Machine-learning estimates, not calculations

ML-estimated r2SCAN+rVV10 run on tetragonal MgF2(110) on an orthorhombic MgB7(011) substrate finished: work of separation = 1.17 J/m²
ML-estimated r2SCAN+rVV10 run on sulvanite-type Cu3VSe4(100) on a cubic AgCl(100) substrate finished: work of separation = 0.85 J/m²
ML-estimated r2SCAN+rVV10 run on L12 ScRh3(111) on a rock-salt KI(110) substrate (remark: this method failed a lab check: work of separation) finished: work of separation = 0.75 J/m²
ML-estimated r2SCAN+rVV10 run on Pmn21 Ag3PS4(010) on Fm-3m K2O(111) finished: work of separation = 0.38 J/m²
ML-estimated r2SCAN+rVV10 run on tetragonal NbTe4(110) on a fluorite-type NiSi2(110) substrate finished: work of separation = 0.65 J/m²
ML-estimated r2SCAN+rVV10 run on orthorhombic FeAl6(100) on a hexagonal NiAs(10-10) substrate finished: work of separation = 2.23 J/m²
ML-estimated r2SCAN+rVV10 run on Pm-3m LaZn(110) on R-3m Bi(01-12) finished: work of separation = 1.6 J/m²
ML-estimated r2SCAN+rVV10 run on P6/mmm YSi2(10-10) on Fm-3m HfN(100) finished: work of separation = 1.82 J/m²
ML-estimated r2SCAN+rVV10 run on orthorhombic BaB2Se6(001) on a tetragonal Ga2AsP(112) [zincblende (110)] substrate finished: work of separation = 0.27 J/m²
ML-estimated r2SCAN+rVV10 run on hexagonal NiSb(10-10) on a hexagonal Co(10-10) substrate finished: work of separation = 2.76 J/m²
ML-estimated r2SCAN+rVV10 run on cubic InSb(110) on a zinc-blende BeTe(110) substrate finished: work of separation = 0.28 J/m²
ML-estimated r2SCAN+rVV10 run on orthorhombic PtGe2(101) on a hexagonal WN(10-10) substrate finished: work of separation = 1.38 J/m²
ML-estimated r2SCAN+rVV10 run on I4/mcm Ta2Si(112) on Cmcm TaB(001) finished: work of separation = 5.04 J/m²
ML-estimated r2SCAN+rVV10 run on rhombohedral B6As(0001) on a cubic InP(110) substrate finished: work of separation = 2.03 J/m²
ML-estimated r2SCAN+rVV10 run on tetragonal Zr2Ni(211) on an orthorhombic PtSi(101) substrate finished: work of separation = 4.01 J/m²
ML-estimated r2SCAN+rVV10 run on P63/mmc InGaO3(0001) on P21/m PbTi3O7(001) finished: work of separation = 1.15 J/m²
ML-estimated r2SCAN+rVV10 run on δ-NbN(100) on a cubic LaAlO3(110) substrate (remark: this method failed a lab check: work of separation) finished: work of separation = 1.82 J/m²
ML-estimated r2SCAN+rVV10 run on cubic TiRu(110) on an antiperovskite K3OI(110) substrate (remark: this method failed a lab check: work of separation) finished: work of separation = 0.53 J/m²
ML-estimated r2SCAN+rVV10 run on orthorhombic Ag5SbS4(110) on an orthorhombic BaGeO3(001) substrate finished: work of separation = 0.37 J/m²
ML-estimated r2SCAN+rVV10 run on hexagonal Y5Ge3(0001) on a hexagonal Be(0001) substrate finished: work of separation = 2.15 J/m²
ML-estimated r2SCAN+rVV10 run on orthorhombic Ni3B(011) on a cubic Nb3Pt(100) substrate finished: work of separation = 4.99 J/m²
ML-estimated r2SCAN+rVV10 run on tetragonal InPS4(100) on a rhombohedral KNdTe2(10-11) substrate finished: work of separation = 0.45 J/m²
ML-estimated r2SCAN+rVV10 run on C49-type HfSi2(111) covered by Pt(111) (remark: this method has passed no lab check, and failed one on pairs that react) finished: work of separation = 4.52 J/m²
ML-estimated r2SCAN+rVV10 run on cubic ZrN(100) on a monoclinic Sc2Si2O7(110) substrate (remark: this method failed a lab check: work of separation) finished: work of separation = 1.64 J/m²
ML-estimated r2SCAN+rVV10 run on cubic YbHg(100) on a hexagonal VB2(10-12) substrate finished: work of separation = 2.68 J/m²
ML-estimated r2SCAN+rVV10 run on rock salt-type HfC(110) covered by Cu3Au(111) (remark: this method has passed no lab check, and failed one on pairs that react) finished: work of separation = 3.64 J/m²
ML-estimated r2SCAN+rVV10 run on orthorhombic ThSe2(100) on an orthorhombic MgB4(101) substrate finished: work of separation = 1.63 J/m²
ML-estimated r2SCAN+rVV10 run on hexagonal Nb3S4(11-20) on a rhombohedral PtTe(0001) substrate finished: work of separation = 0.39 J/m²
ML-estimated r2SCAN+rVV10 run on hexagonal Ti(10-11) on a hcp Os(10-11) substrate finished: work of separation = 6.64 J/m²
ML-estimated r2SCAN+rVV10 run on hexagonal NiSb(10-10) on a WC-type MoP(10-10) substrate finished: work of separation = 1.16 J/m²
ML-estimated r2SCAN+rVV10 run on I-42d MgGeAs2(100) on P-3m1 CaMg2N2(0001) finished: work of separation = 1.27 J/m²
ML-estimated r2SCAN+rVV10 run on orthorhombic perovskite-type SrSnO3(001) covered by Ag(001) (remark: this method failed a lab check: a work of adhesion's change between two substrates) finished: work of separation = 1.18 J/m²